Learned estimates of DFT results for real and hypothetical materials (not simulated directly)

- Ca3Ag2Zn2As4 (space group P-3m1), (01-13) slab, from the bulk band edges: ML-DFT (r2SCAN) ionization potential (IP) 3.41 eV